VRh/AlAs(110) contact by ML-r2SCAN with HSE06 band edges (remark: this method failed a lab check) → electron barrier 0.8 eV
crystalline NbReC2 on amorphous Al2O3 by ML-r2SCAN meta-GGA (remark: a learned potential made the glass) → unrelaxed work of separation 1.1 J/m²